ML estimates (not simulated directly):

With ML-r2SCAN, we obtain for tetragonal ScPdSb [I4/mmm] an absorption of a small sphere in water (400 to 700 nm) of 12.4 μm²/μm³.
Calculations on triclinic Ba2EuSn3N6 [P-1] with ML-r2SCAN yield a magnetisation of 0.376 T.